- PrNiGe [P-62m], paired Ni-on-Ge and Ge-on-Ni antisites, charge: 0: ML-DFT-r2SCAN formation energy of a pair of neighbouring anti-site defects 1.37 eV
- SrCO3 [Pnma], paired C-on-O and O-on-C antisites, charge: 0: ML-DFT-r2SCAN formation energy of a pair of neighbouring anti-site defects 10.00 eV
- Ni3Au [Pm-3m], paired Ni-on-Au and Au-on-Ni antisites, charge: 0: ML-DFT-r2SCAN formation energy of a pair of neighbouring anti-site defects 0.07 eV
- Ag2MgHfTe4 [I-4], paired Mg-on-Hf and Hf-on-Mg antisites, charge: 0: ML-r2SCAN+rVV10 formation energy of a pair of neighbouring anti-site defects 0.83 eV
- Zr2(CN2)N2 [P-3m1], paired C-on-N and N-on-C antisites, charge: 0: ML-DFT-r2SCAN formation energy of a pair of neighbouring anti-site defects 2.71 eV
- Ca2TiSb [Fm-3m], Sb and Ti on each other's sites, charge: 0: ML-DFT-r2SCAN formation energy of a pair of neighbouring anti-site defects 1.41 eV
- Y2Au2Zn [P42/mnm], paired Au-on-Zn and Zn-on-Au antisites, charge: 0: ML-DFT-r2SCAN formation energy of a pair of neighbouring anti-site defects 0.53 eV
- Ni3PdSi4 [P21/m], paired Ni-on-Pd and Pd-on-Ni antisites, charge: 0: ML-DFT-r2SCAN formation energy of a pair of neighbouring anti-site defects 0.02 eV
- CaN2 [C2/c], paired Ca-on-N and N-on-Ca antisites, charge: 0: ML-DFT-r2SCAN formation energy of a pair of neighbouring anti-site defects 6.92 eV
- B22P4S3 [C2/m], paired B-on-P and P-on-B antisites, charge: 0: ML-DFT-r2SCAN formation energy of a pair of neighbouring anti-site defects 2.15 eV
- YCo4Ge6 [I-42m], Y and Co on each other's sites, charge: 0: ML-DFT-r2SCAN formation energy of a pair of neighbouring anti-site defects 3.93 eV
- C14H12InN5O8 [Aea2], paired N-on-O and O-on-N antisites, charge: 0: ML-r2SCAN+rVV10 formation energy of a pair of neighbouring anti-site defects 2.26 eV
- PdGeS3 [C2/m], paired Ge-on-Pd and Pd-on-Ge antisites, charge: 0: ML-r2SCAN+rVV10 formation energy of a pair of neighbouring anti-site defects 2.66 eV
- Sr2ScGe3WO12 [C2/m], paired Ge-on-Sr and Sr-on-Ge antisites, charge: 0: ML-r2SCAN+U formation energy of a pair of neighbouring anti-site defects 3.64 eV
- Cs4RbLiFe2F12 [R-3m], paired Cs-on-Rb and Rb-on-Cs antisites, charge: 0: ML-r2SCAN+U formation energy of a pair of neighbouring anti-site defects 0.56 eV
- Ti5Ru4Pd [P4/mmm], paired Ti-on-Pd and Pd-on-Ti antisites, charge: 0: ML-DFT-r2SCAN formation energy of a pair of neighbouring anti-site defects 0.75 eV
- La8Mg7Zr2Sc8Au14 [C2/m], Au and La on each other's sites, charge: 0: ML-DFT-r2SCAN formation energy of a pair of neighbouring anti-site defects 1.94 eV
- Ti3NiZn2 [Fdd2], Ti and Ni on each other's sites, charge: 0: ML-DFT-r2SCAN formation energy of a pair of neighbouring anti-site defects 0.79 eV
- Cs2Cu2TeS [Pmmn], paired Cs-on-S and S-on-Cs antisites, charge: 0: ML-r2SCAN+rVV10 formation energy of a pair of neighbouring anti-site defects 3.60 eV
- HfTh4C4 [P-3m1], paired Th-on-Hf and Hf-on-Th antisites, charge: 0: ML-DFT-r2SCAN formation energy of a pair of neighbouring anti-site defects 0.51 eV
- Li2SnPb [Fm-3m], paired Sn-on-Pb and Pb-on-Sn antisites, charge: 0: ML-DFT-r2SCAN formation energy of a pair of neighbouring anti-site defects 0.03 eV
- CoGeS3 [Cc], Ge and S on each other's sites, charge: 0: ML-r2SCAN+rVV10 formation energy of a pair of neighbouring anti-site defects 3.24 eV
- Rb2NaYF6 [P21/c], Na and Rb on each other's sites, charge: 0: ML-DFT-r2SCAN formation energy of a pair of neighbouring anti-site defects 0.93 eV
- Mo6Ir5Pt4Rh5 [Pmm2], paired Mo-on-Rh and Rh-on-Mo antisites, charge: 0: ML-DFT-r2SCAN formation energy of a pair of neighbouring anti-site defects 0.18 eV
- NiPdP4 [P2/m], P and Ni on each other's sites, charge: 0: ML-DFT-r2SCAN formation energy of a pair of neighbouring anti-site defects 2.38 eV
- Pt3Sn [Pm-3m], paired Pt-on-Sn and Sn-on-Pt antisites, charge: 0: ML-DFT-r2SCAN formation energy of a pair of neighbouring anti-site defects 1.98 eV
- Mn2Co2Sn3Ge6 [Ima2], Ge and Sn on each other's sites, charge: 0: ML-DFT-r2SCAN formation energy of a pair of neighbouring anti-site defects 0.07 eV
- Fe7Mo [Im-3m], Mo and Fe on each other's sites, charge: 0: ML-DFT-r2SCAN formation energy of a pair of neighbouring anti-site defects -0.08 eV
- Sr2Mg3AgGe4 [P-4m2], paired Ag-on-Ge and Ge-on-Ag antisites, charge: 0: ML-DFT-r2SCAN formation energy of a pair of neighbouring anti-site defects -0.07 eV
- Mo3Ge [Pm-3m], paired Mo-on-Ge and Ge-on-Mo antisites, charge: 0: ML-DFT-r2SCAN formation energy of a pair of neighbouring anti-site defects 2.21 eV
- LiLa2TiSe6 [P-3m1], paired La-on-Ti and Ti-on-La antisites, charge: 0: ML-r2SCAN+rVV10 formation energy of a pair of neighbouring anti-site defects 2.12 eV
- CuIn3P2Te2 [Cmm2], P and Te on each other's sites, charge: 0: ML-r2SCAN+rVV10 formation energy of a pair of neighbouring anti-site defects 0.21 eV